Estimates for ideal, clean interfaces

Within ML-estimated r2SCAN+rVV10, Pb<sub>2</sub>OClF (010) (Cmme) on top of NdScO<sub>3</sub> (101) (Pnma) is found to have an interfacial work of separation of 0.88 J/m2.

Sr<sub>3</sub>SnO (100) (Pm-3m) on top of Cs<sub>2</sub>S (100) (Pnma) was studied in ML-estimated r2SCAN+rVV10 (remark: this method failed a lab check: work of separation), where its interfacial work of separation equals 0.48 J/m2.

Within ML-estimated r2SCAN+rVV10, Fm-3m NaBr(100) on I4/mmm Ba4Sb2O(001) is found to have an interfacial work of separation of 0.29 J/m2.

MoP<sub>2</sub> (010) (Cmc2<sub>1</sub>) on top of CuAl (10-1) (C2/m) was studied in ML-estimated r2SCAN+rVV10, where its interfacial work of separation equals 1.81 J/m2.

FePd (001) (P4/mmm) on top of LiOH (001) (P4/nmm) was studied in ML-estimated r2SCAN+rVV10 (remark: this method failed a lab check: work of separation), where its interfacial work of separation equals 0.63 J/m2.

Within ML-estimated r2SCAN+rVV10, I41/a CaWO4(112) on I41/a CaZnF4(112) is found to have an interfacial work of separation of 1.27 J/m2.

R-3m PtTe(0001) on Pnma Sr2Sn(101) was studied in ML-estimated r2SCAN+rVV10 (remark: this method failed a lab check: work of separation), where its interfacial work of separation equals 1.32 J/m2.

Within ML-estimated r2SCAN+rVV10, Pt (111) (Fm-3m) on top of Ti<sub>2</sub>GaC (0001) (P6<sub>3</sub>/mmc) is found to have an interfacial work of separation of 6.16 J/m2.

Within ML-estimated r2SCAN+rVV10, I-42d AgGaS2(101) on R-3m CuGaO2(01-12) is found to have an interfacial work of separation of 0.95 J/m2.

Pnma PtSi(100) on Pm-3m VTc(110) was studied in ML-estimated r2SCAN+rVV10, where its interfacial work of separation equals 3.97 J/m2.

Fe (111) (Im-3m) on top of Rh (100) (Fm-3m) was studied in ML-estimated r2SCAN+rVV10, where its interfacial work of separation equals 4.58 J/m2.

Within ML-estimated r2SCAN+rVV10, Ru<sub>7</sub>B<sub>3</sub> (10-10) (P6<sub>3</sub>mc) on top of TiW (100) (Fd-3m) [bcc (100)] is found to have an interfacial work of separation of 5.48 J/m2.

the Ag (111)/zinc blende-type SiC (110) interface was studied in ML-estimated r2SCAN+rVV10 (remark: this method failed its lab check), where its interfacial work of separation equals 1.94 J/m2.

Within ML-estimated r2SCAN+rVV10, ErMg (110) (Pm-3m) on top of NbC (100) (Fm-3m) is found to have an interfacial work of separation of 2.69 J/m2.

Within ML-estimated r2SCAN+rVV10, Fd-3m ZrW2(100) on Pnma Cr3C2(001) is found to have an interfacial work of separation of 5.4 J/m2.

the CuAu (101)/RhSi (001) interface was studied in ML-estimated r2SCAN+rVV10 (remark: this method has passed no lab check, and failed one on pairs that react), where its interfacial work of separation equals 2.52 J/m2.